* Mg2Sc9Se10S4 in C2/c, (10-1) surface: ML-r2SCAN+rVV10 specific surface energy 0.7 J m-2
* tetragonal Ag₂MnS₄Sn in I4̄2m, no. 121: ML-HSE06 ε_∞ 5.9
* fcc metallic rhodium, Ga at infinite dilution: ML-r²SCAN solution energy referenced to the solute's elemental chemical potential -1.2 eV
* monoclinic In₂Se₄Sn (001) surface in P2/m, no. 10: ML-r²SCAN IP 5.0 eV
* Sn(110) [I4₁/amd]/SrTl(111) [Pm3̄m], fit 2: ML-r2SCAN+rVV10 (remark: this method failed a lab check) ideal work of separation 1.5 J m-2
* Bi(0001) deposited on Na₂O(111) (antifluorite type): ML-r2SCAN+rVV10 (remark: this method failed a lab check) ideal work of separation 0.3 J m-2
* amorphous Y63Ti28Al9 oxide: ML-r2SCAN+rVV10 (remark: a learned potential made the glass) ρ 4.7 g/cc
* rhombohedral In₃TiZr₂ in R3, no. 146: ML-r²SCAN heat of formation -0.3 eV per atom